Estimates for ideal, clean interfaces

ML-predicted r2SCAN+rVV10 predicts that hexagonal Sc5Ge3(10-10)/cubic Rb2SnCl6(110) (remark: this method failed a lab check: work of separation) has a work of interfacial separation of 2 J m⁻².
ML-predicted r2SCAN+rVV10 predicts that rhombohedral RbHoO2(0001)/cubic Cu2O(111) has a work of interfacial separation of 0.56 J m⁻².
ML-predicted r2SCAN+rVV10 predicts that Pt(001) on B2O3(01−11) (trigonal boria structure) (remark: this method failed a lab check: a work of adhesion's change between two substrates) has a work of separation (WoS) of 0.36 J m⁻².
ML-predicted r2SCAN+rVV10 gives TiO2(101) (P4_2/mnm)/SnSe(100) (Pnma) a work of interfacial separation of 0.41 J m⁻².
ML-predicted r2SCAN+rVV10 predicts that a Pt(001) coating on Al-terminated AlB2(0001) (remark: this method has passed no lab check, and failed one on pairs that react) has a work of separation (WoS) of 5.86 J m⁻².
ML-predicted r2SCAN+rVV10 gives a Tl(0001) coating on ZrSi2(001) (remark: this method has passed no lab check, and failed one on pairs that react) a work of separation (WoS) of 1.23 J m⁻².
ML-predicted r2SCAN+rVV10 gives P63mc GaN(11-20) on P21 HfZrO4(102) [ferroelectric hafnia (210)] a work of interfacial separation of 1.58 J m⁻².
ML-predicted r2SCAN+rVV10 gives R-3m HgIn(01-12) on P42/mnm GeO2(110) (remark: this method failed a lab check: work of separation) a work of interfacial separation of 0.86 J m⁻².
ML-predicted r2SCAN+rVV10 predicts that cubic SrHg(110)/tetragonal SrCu2O2(100) (remark: this method failed a lab check: work of separation) has a work of interfacial separation of 1.34 J m⁻².
ML-predicted r2SCAN+rVV10 predicts that tetragonal In(101)/cubic LaH2(111) has a work of interfacial separation of 1.44 J m⁻².
ML-predicted r2SCAN+rVV10 predicts that a Na(110) coating on Ti-terminated Ti2AlN(0001) (remark: this method has passed no lab check, and failed one on pairs that react) has a work of separation (WoS) of 1.57 J m⁻².
ML-predicted r2SCAN+rVV10 gives cubic Au(100)/tetragonal HfH2(101) a work of interfacial separation of 2.88 J m⁻².
ML-predicted r2SCAN+rVV10 predicts that cubic V3Ge(100)/tetragonal TaP(001) has a work of interfacial separation of 5.46 J m⁻².
ML-predicted r2SCAN+rVV10 predicts that cubic Ni(100)/hexagonal Zr2N2S(0001) (remark: this method failed a lab check: work of separation) has a work of interfacial separation of 2.81 J m⁻².
ML-predicted r2SCAN+rVV10 gives orthorhombic Pb2OClF(010)/cubic ScF3(100) a work of interfacial separation of 1 J m⁻².
ML-predicted r2SCAN+rVV10 gives Pm-3m LaPd3(100) on Fm-3m Au(100) a work of interfacial separation of 3.35 J m⁻².
ML-predicted r2SCAN+rVV10 gives cubic Pt(110)/tetragonal RuO2(110) a work of interfacial separation of 1.96 J m⁻².
ML-predicted r2SCAN+rVV10 gives orthorhombic Cu2SnTe3(010)/orthorhombic BaPd(010) a work of interfacial separation of 1.53 J m⁻².
ML-predicted r2SCAN+rVV10 gives hexagonal Cd(0001)/cubic Cu(100) a work of interfacial separation of 2.23 J m⁻².
ML-predicted r2SCAN+rVV10 gives P6/mmm NdGa2(10-11) on P21/c Pt5Se4(001) a work of interfacial separation of 2.11 J m⁻².
ML-predicted r2SCAN+rVV10 gives monoclinic MoTe2(001)/hexagonal PtSn(10-10) a work of interfacial separation of 0.56 J m⁻².
ML-predicted r2SCAN+rVV10 gives cubic LiF(100)/orthorhombic AlInN2(010) [wurtzite (10-10)] a work of interfacial separation of 0.8 J m⁻².
ML-predicted r2SCAN+rVV10 predicts that orthorhombic Zr3AlN(001)/rhombohedral RbLaS2(10-11) (remark: this method failed a lab check: work of separation) has a work of interfacial separation of 1.03 J m⁻².
ML-predicted r2SCAN+rVV10 gives hexagonal Hf(10-11)/hexagonal BN(0001) (remark: this method failed a lab check: work of separation) a work of interfacial separation of 0.41 J m⁻².